Machine-learning estimates, not calculations

{"formula": "P63/mmc Re(10-11) on P6/mmm TaB2(10-11)", "xc": "estimated r2SCAN+rVV10", "work of separation [J/m²]": 4.43}
{"formula": "BeS(110) [F-43m]/BaO₂(001) [I4/mmm] stack", "xc": "estimated r2SCAN+rVV10", "work of separation [J/m²]": 0.44}